| Compound | Symmetry | Case | Theory | Remark | Result |
|---|---|---|---|---|---|
| La6Te3O2 | C2/m | - | ML-PBEsol | - | predicted band gap E_g 0.00 eV |
| SiAsTe glass (atomic ratio Si:As:Te = 22:16:62) | - | - | an ML model of a learned potential | - | ρ 4.64 g/cm3 |
| La2ZnN2 | I4/mmm | - | ML-r2SCAN | - | K_0 103 GPa |
| a-SiO2 with a Sb3Tl overlayer | - | - | ML-r2SCAN | a learned potential made the glass; this method failed a lab check | Φ_m,eff 3.91 eV |
| Mn2WSi | Fm-3m | - | ML-r2SCAN | - | ω_p 2.35 eV |
| YRh12B6 | R-3m | B and Rh on each other's sites, charge: 0 | ML-r2SCAN | - | antisite pair formation energy (nearby sites) 3.28 eV |
| R-3m SnSb2Te4(0001) on R-3 MgTiO3(0001) | - | - | ML-r²SCAN+rVV10 with HSE06 band edges | - | valence band offset ΔE_v (positive if lower in the substrate) 1.97 eV |
| Fm-3m HfN(100) on Cmce KO(111) | - | - | ML-r²SCAN+rVV10 with HSE06 band edges | this method failed a lab check | electron injection barrier 2.49 eV |
| ZnS | P3m1 | Co on Zn's site | ML-HSE06 | further charges may be stable | acceptor ionization energy (0/−) 2.85 eV |
| Im-3m W(100) on Fm-3m CaSe(100) | - | - | ML-r²SCAN+rVV10 with HSE06 band edges | this method failed a lab check | electron injection barrier 0.30 eV |
| GaAs/Mg0.125Zn0.875Se heterojunction, (001) orientation, at the in-plane lattice constant of ZnSe | - | - | ML-HSE06 with spin–orbit coupling | this method failed a lab check | valence band offset ΔE_v (positive if lower in the second layer) 1.01 eV |
| GdB6/AlN(10-10) stack | - | - | ML-r²SCAN with HSE06 band edges | this method failed a lab check; 4f levels left out | electron injection barrier 2.33 eV |